Estimates, from a fitted model

# ML-estimated thermal conductivity [W m⁻¹ K⁻¹]; ML-estimated hardness [GPa]; ML-estimated highest phonon frequency [cm-1]; ML-estimated volume per atom [Å³]; ML-estimated Debye temperature [K]
Ag$_{2}$S$_{4}$GeZn = 0.74, 2.49, 395, 21, 254
Tb0.75Er0.25Ni2B2 = 20.8, 11.6, 695, 12.0, 433
LuAu2In2 = 28.3, 2.78, 173, 21, 174
LiScH$_{4}$ = 10.6, 3.23, 1452, 8.5, 677
In$_{1.5}$Cu$_{0.5}$Se$_{2.95}$ = 1.98, 2.07, 231, 26, 196
Y$_{2}$Si$_{2}$S$_{7}$ = 1.90, 3.14, 591, 23, 316
Yb2Y2Er2Si6O21 = 4.09, 10.4, 1062, 12.7, 500
Zr$_{3}$Sb$_{4}$Pd$_{3}$ = 2.97, 5.6, 242, 20, 280